AgMgPdF6 (space group C2/c), (100) surface, from the bulk band edges by ML-r²SCAN => E<sub>vac</sub> − E<sub>VBM</sub> 6.54 eV